AsW2O6 in P42nm was studied in ML-r²SCAN+U, where its hole mass equals 2.0 m_e.

ZrTi2Mn3Al5Ru5 in I4/mmm, #139 was studied in ML-r2SCAN, where its shear modulus equals 98 GPa.

amorphous N71Hf25Y4 oxynitride with 40% N was studied in ML-r²SCAN+rVV10 (remark: a learned potential made the glass), where its density equals 5.0 g/cm³.

Within ML-PBEsol, a neutral nitrogen monovacancy in HfZrUPaN4 in P-31m, #162 (N-rich) is found to have a formation energy of 4.1 eV.

Within ML-r²SCAN+rVV10, V2OF8 in P2/c, #13 is found to have a mean electron effective mass of 19 electron masses.

A neutral oxygen monovacancy in K2S2O8 in P-1, #2 (O-rich) was studied in ML-r²SCAN+rVV10, where its formation energy equals 1.4 eV.

Within ML-r²SCAN+rVV10, ZnIn2O4 in Pnma (remark: without LO-TO splitting) is found to have a highest zone-center phonon frequency of 688 cm⁻¹.

Ta19Si12GePC2 in P2/m was studied in ML-r2SCAN, where its estimated band gap equals 0.0 eV.

Within ML-r2SCAN, Sc3Cu4 in I4/mmm, #139 is found to have a shear modulus of 45 GPa.

NGe64(01-15) in R-3m, #166 was studied in ML-r2SCAN, where its surface energy equals 1.1 J/m².

the Pt3Sn (111)/monolayer MoSi2N4 junction was studied in ML-r²SCAN+rVV10 with HSE06 band edges (remark: this method failed a lab check), where its electron barrier equals 0.9 eV.

Within ML-r2SCAN, a neutral copper monovacancy in double perovskite La2CuRhO6 (Cu-rich) is found to have a formation energy of 1.9 eV.